Learned estimates of DFT results for materials that may not exist

formula	space group	case	theory	remark	result
CoNi₂Pd₃	Pmmn, no. 59	-	ML-r2SCAN	-	bulk modulus 189 GPa
α-Ga₂O₃(112̄0)–WNi₄ interface	-	-	ML-r²SCAN with HSE06 band edges	this method failed a lab check	electron barrier 0.82 eV
ZrPd	Pmma	Pd and Zr on each other's sites, charge: 0	ML-r2SCAN	-	energy to exchange two nearby atoms 1.62 eV
AgGeSbSe3	Cc	(131) surface	an ML model of the study of adsorption in HSE06 (starting from r²SCAN's structures)	-	adsorption energy of S by HSE06 0.43 eV
Pt3Fe2Sn	Cmcm	-	ML-r2SCAN	-	formation energy -0.29 eV per atom
AlGa₃N₄(010) [Cm] [wurtzite (11-20)] with a BaNb₂O₆(021) [C222₁] overlayer	-	-	ML-r²SCAN+rVV10	this method failed a lab check	work of separation 1.10 J/m²
amorphous Al80Sc20 oxynitride with 55% N	-	-	ML-r²SCAN+rVV10	a learned potential made the glass	density 3.23 g/cm³
junction between In₀.₃₇₅Ga₀.₆₂₅As and AlAs₀.₈₁₂₅Sb₀.₁₈₇₅ on a (001) In₀.₁₂₅Ga₀.₈₇₅As substrate	-	-	ML-HSE06 + SOC	this method failed a lab check	electron barrier from the first layer into the second 0.50 eV
junction between Si₀.₅Ge₀.₅ and Si₀.₈₁₂₅Ge₀.₁₂₅Sn₀.₀₆₂₅ on a (110) Si substrate	-	-	ML-HSE06 + SOC	this method failed a lab check	hole barrier from the first layer into the second 0.13 eV
MnW	P4/nmm, no. 129	-	ML-r2SCAN	-	formation energy 0.13 eV per atom
Sr₃Sn₂O₇(100) [Cmcm] contacted by YB₂(112̄0) [P6/mmm]	-	-	ML-r²SCAN+rVV10 with HSE06 band edges	this method failed a lab check	electron barrier -0.09 eV
La₃Al(310) surface	P4₂/n, no. 86	-	ML-r²SCAN+rVV10	-	work function 3.03 eV
BL FeC₂N₂Se₂	-	-	ML-r²SCAN+rVV10	this method failed a lab check	work of separation 0.226 J/m²
SmAgUO₅	Pca2₁, no. 29	-	ML-DD-r²SCANH with spin-orbit coupling	4f levels left out	estimated band gap 3.33 eV
elemental bismuth (Bi)	R3̄m, no. 166	dilute Ga impurity	ML-r²SCAN+rVV10	-	heat of solution from its element 0.59 eV
amorphous Ge₁₄Cr₂₄Se₆₂	-	-	ML-r²SCAN+rVV10	a learned potential made the glass	density 4.55 g/cm³